ML-r2SCAN shifted to the HSE06 gap predicts that Ba1 N4 Ti1 W1 (space group P2_1/m) has a direct absorption coefficient at 589 nm of 0.0 per μm.